Estimates from a network trained on simulations for materials that may not exist (not calculations)

When Nb2O2(Se2O5)(SeO3)2 in Pc is calculated with ML-DFT (r2SCAN), the predicted least direct gap slope with log volume is 0.4 eV.
We ran ML-DFT (r2SCAN) on NaH(IO2)2 in Fdd2 and found that its predicted least direct gap slope with log volume is 1.3 eV.
When LiBeP in Pm is calculated with ML-DFT (r2SCAN), the predicted least direct gap slope with log volume is 0.9 eV.